A fitted model's guesses for materials that may not exist (not simulated directly):

We ran ML-r²SCAN, against HSE06's band edges on H in an interstitial position (H_i) in orthorhombic LiHgSeBr (Pmma) and found that its distance of the deepest charge transition level from the closer band edge is 1.20 eV.